Calculated results with some random noise added

At the approximate HSE06 level, a vacancy on the O sublattice next to an Y atom occupying an Al lattice site (V_{O}–Y_{Al}) in α-Al2O3 (remark: a lower state of Y_Al–v_O(+3) may be missing) shows a transition level above valence band (+3/+2) of 0.51 eV. According to approximate HSE06, O vacancy in monoclinic HfO2 [P21/c] has a transition level above valence band (0/-1) of 5.46 eV. At the approximate HSE06 level, Zn on Ga's site next to a vacancy of Ga in wurtzite GaN [P63mc] (remark: Zn_Ga–v_Ga can rearrange into a lower defect) shows a transition level above valence band (-2/-3) of 1.84 eV. At the approximate HSE06 level, a Si atom occupying a B lattice site (Si_{B}) in c-BN shows a transition level above valence band (+1/-1) of 5.58 eV. According to approximate HSE06, a Ge atom occupying a Si lattice site next to a B atom occupying a Si lattice site (Ge_{Si}–B_{Si}) in beta-Si3N4 has a transition level above valence band (0/-1) of 1.14 eV. At the approximate HSE06 level, a Sc atom occupying a Si lattice site next to a Ge atom occupying a Si lattice site (Sc_{Si}–Ge_{Si}) in 4H-SiC shows a transition level above valence band (0/-1) of 0.72 eV. According to approximate HSE06, a Fe atom occupying a Ga lattice site next to a Ca atom occupying a Ga lattice site (Fe_{Ga}–Ca_{Ga}) in beta-Ga2O3 has a transition level above valence band (+1/0) of 0.44 eV. According to approximate HSE06, a Ge atom occupying an Al lattice site next to a B atom occupying an Al lattice site (Ge_{Al}–B_{Al}) in wurtzite AlN [P6_3mc, hexagonal] has a transition level above valence band (+1/-1) of 4.9 eV.